Values estimated by a neural network (not first-principles results)

Hf(0001) bonded to TiO2-terminated cubic perovskite-type BaTiO3(001) | ML-r²SCAN+rVV10 (remark: this method failed a lab check) | work of interfacial separation per unit area: 3.31 J/m^2
Bi(0001) bonded to scheelite-type LiYF4(101) | ML-r²SCAN+rVV10 (remark: this method failed a lab check) | work of interfacial separation per unit area: 0.20 J/m^2